This document contains no calculations or measurements, only machine-learned estimates of what each named method would give. Some random noise has been added.

Next is the antimony-on-Ge substitution at the interface that Ge (111) forms with Na (remark: an idealized interface), where ML-predicted r2SCAN puts the segregation energy (negative when the best interface site is more stable than a site inside the semiconductor) at -1.44 eV.
Estimated work of separation for an overlayer of Ir (111) on anti-CdI2-type Ta$_2$C (0001) with 3.4 atoms/nm² of nitrogen at the buried interface (remark: this method has passed no lab check, and failed one on pairs that react) (ML-predicted r2SCAN+rVV10): 4.7 J m-2.
Method: ML-predicted r2SCAN; property: relaxed work of separation (impurity left on the energetically preferred surface); structure: an interface holding sulfur at an areal density of 13.5 nm^-2 between Au (111) and Ta-terminated ε-Fe2N-type Ta$_2$N (0001) (remark: not checked against measurements); value: 0.3 J m-2.
The relaxed film-substrate work of separation for the interface between Ag (111) and orthorhombic perovskite-type LaInO$_3$ (010) containing 4.9 atoms/nm² of carbon (remark: not checked against measurements), according to ML-predicted r2SCAN, is about 0.01 J m-2.
We report the ML-predicted HSE06 pairing energy for neutral defects (positive if bound) for a Bi-on-Sb substitution adjacent to a Mg-on-Ga substitution in zinc-blende GaSb as about 0.42 eV.
The ML-predicted HSE06 value of the neutral-state binding energy for single-layer MoTe$_2$ with lithium substituting for Te sitting right next to the copper-on-Te substitution is 0.6 eV.
The ML-predicted r2SCAN+rVV10 value of the work of separation (relaxed, with the impurity staying on whichever surface gives the lower energy) for Sn (100) deposited over 5.5 atoms of sulfur per square nanometre on wolframite-type ZnWO$_4$ (010) (remark: this method failed a lab check: a work of adhesion's change between two substrates) is about 0.3 J m-2.
Note on interstitial zinc at the interface that Si (100) forms with Hf$_3$Si$_2$ (U3Si2 type) (remark: an idealized interface): segregation energy per dopant atom with ML-predicted r2SCAN is -1.69 eV.
When an extra manganese atom between lattice sites where Mo meets Si (111) (remark: an idealized interface) is treated with ML-predicted r2SCAN, the bulk-to-interface transfer energy (dopant energy at the best interface site minus that in the semiconductor) is about -1.21 eV.
Property: work of separation after relaxation; system: the Ga (010)/rock salt-type NaF (001) interface with fluorine at 2.9 atoms per nm² (remark: not checked against measurements); ML-predicted r2SCAN value: 0.4 J m-2.
The predicted relaxed film-substrate work of separation for Tl (0001)/delafossite-type PtCoO$_2$ (11-20) with nitrogen at 8.1 atoms per nm² between film and substrate (remark: this method has passed no lab check, and failed one on pairs that react), using ML-predicted r2SCAN+rVV10, is about 0.24 J m-2.
The ML-predicted r2SCAN solute segregation energy (energy with the dopant at its preferred interface site less that with it in the semiconductor) for one nickel atom in an interstitial position sitting between the Pt$_2$Sn$_3$ (relaxed from COD 1522860) film and the Si (100) surface (remark: an idealized interface) is about -1.3 eV.
The ML-predicted HSE06 result for the pairing energy (neutral pair from neutral constituents, > 0 is attractive) of C at the O position neighboring the Li interstitial in hexagonal lanthanum sesquioxide (P-3m1, #164) is 3.6 eV.
The value we adopt for the ML-predicted HSE06 E$_{bind}$ (isolated defects minus complex) for neutral pair from neutral constituents of Fe on Mo's site next to interstitial Zr in 2H-MoS2 (P63/mmc) is 1.7 eV.
We report the ML-predicted r2SCAN relaxed adhesion energy (work per area to split the interface, minimized over which surface keeps the impurity) for TiAl (101) on rutile-type IrO$_2$ (100) with 0.20 ML of fluorine trapped beneath the film (remark: not checked against measurements) as 4.4 J m-2.
The ML-predicted r2SCAN+rVV10 functional places the work of adhesion (energy per area to part the interface into relaxed surfaces, leaving the impurity where the energy is lower) for the RuAl (110)/rhombohedral perovskite-type LaAlO$_3$ (10-14) boundary decorated with hydrogen at 0.75 monolayer coverage (remark: this method failed a lab check: a work of adhesion's change between two substrates) at 1.4 J m-2.
Result for the defect in α-germanium made by adding the Pt_i defect to a single Ga3V defect, ML-predicted HSE06 level, neutral-interstitial binding energy: 3.9 eV.
